Estimates from a network trained on simulations for materials that may not exist.

When Sc6Al3Fe2O (P-1) is calculated with ML-r²SCAN, the elastic stiffness constant C12 is 54 GPa.

When F5GaHg(40-1) surface (C2/c) is calculated with ML-r2SCAN+rVV10, the predicted E_g(surface) is 2.64 eV.